Estimates, from a fitted model

For each compound: ML-estimated elastic stiffness constant C11 [GPa]; ML-estimated modulus of rigidity [gigapascals]; ML-estimated formation enthalpy [eV per atom]; ML-estimated volume per atom [Å³ per atom]
TlCd0.96Ag0.04F3 | 100 20.3 -2.13 16.90
RbP (rubidium monophosphide) | 34 9.1 -0.50 31.4
CeGa12Ru4 | 200 64 -0.43 16.71
Ti0.98In0.02 | 160 46.1 -0.04 17.66
AlVO4 (aluminum orthovanadate) | 250 68 -2.80 11.49
FeHfTl | 170 49.4 -0.15 18.09
In0.32Sn0.68Te | 80 19.9 -0.33 31.4
Co2.82Al0.18O4 | 320 81 -1.46 9.30